crystal; theory; remark; formation energy per atom [eV per atom]
Sb16As6S78 glass; ML-r2SCAN+D3; a learned potential made the glass; -0.02
amorphous Si14Se86; ML-r2SCAN+D3; a learned potential made the glass; -0.11
Si26As31Te43 glass; ML-r2SCAN+D3; a learned potential made the glass; 0.05
30.7Al2O3-47.1SiO2-22.2MgO glass (mol%); ML-r²SCAN; a learned potential made the glass; -3.01
amorphous Ge13Te87; ML-r2SCAN+D3; a learned potential made the glass; 0.10
amorphous Mg61Al35Sc4 oxide; ML-r²SCAN; a learned potential made the glass; -2.95
amorphous Te26Ge7S67; ML-r2SCAN+D3; a learned potential made the glass; 0.01
amorphous Si49Mg45Ti6 oxynitride with 25% N; ML-r²SCAN; a learned potential made the glass; -2.44